Estimates, from a fitted model

Chapter 3 focuses on Ba0.8Sr0.2F2, with an ML-estimated room-temperature thermal conductivity of 3.1 W/m·K.